Crystal & Functional & Remark & Formation energy [eV per atom] \\
\hline
amorphous aluminum tantalum oxynitride (Ta/(Al+Ta) = 0.24, N/(N+O) = 0.14) & ML-r2SCAN & a learned potential made the glass & -2.76 \\
amorphous Si96Sc4 oxynitride with 12% N & ML-r2SCAN & a learned potential made the glass & -2.66 \\
amorphous silicon magnesium oxynitride (Mg/(Si+Mg) = 0.28, N/(N+O) = 0.24) & ML-r2SCAN & a learned potential made the glass & -2.41 \\
amorphous Se$_{0.65}$Sb$_{0.22}$Ge$_{0.13}$ & ML-r2SCAN+D3 & a learned potential made the glass & -0.18 \\
amorphous S$_{0.73}$Br$_{0.14}$As$_{0.11}$Ge$_{0.02}$ & ML-r2SCAN+D3 & a learned potential made the glass & -0.03 \\
amorphous Mg$_{0.49}$Al$_{0.34}$La$_{0.13}$Si$_{0.04}$O$_{1.27}$ & ML-r2SCAN & a learned potential made the glass & -3.08 \\
amorphous Ge$_{0.51}$Ti$_{0.25}$Ta$_{0.24}$O$_{2.12}$ & ML-r2SCAN & a learned potential made the glass & -2.52 \\
amorphous aluminum lanthanum silicon oxynitride (La/(Al+La+Si) = 0.28, Si/(Al+La+Si) = 0.24, N/(N+O) = 0.1) & ML-r2SCAN & a learned potential made the glass & -3.06 \\